Learned estimates of DFT results for real and hypothetical materials (not simulated directly).

[ML-r2SCANh] NaBiTi2O2F8 (space group P1): enthalpy of formation = -3.24 eV per atom
[ML-DFT (r2SCAN)] Cs2Y2B2WO10 (space group P2_1/c): bulk modulus = 69 GPa
[ML-r2SCAN+rVV10 with HSE06 band edges] In(101) on LaInO3(010) (orthorhombic perovskite structure): n-type Schottky barrier = 1.53 eV
[ML-PBE0] C3H3N3O2 (space group P2_1/c): static dielectric constant ε_0 = 4.20